Compound, Symmetry, Case, Theory, Remark, Defect formation enthalpy with the Fermi energy at midgap [eV]
monoclinic PdH6C4O4 (palladium(II) acetate), P21/m, "O self-interstitial, in the growth that favours it most", ML-r2SCAN with HSE06 band edges, further charges may be stable, 1.77